InP0.8125As0.1875/AlSb0.1875As0.8125 heterostructure grown on GaAs(001) / ML-HSE06 + spin-orbit coupling (remark: this method failed a lab check) / Ev(InAs0.1875P0.8125) - Ev(AlAs0.8125Sb0.1875) 0.0 eV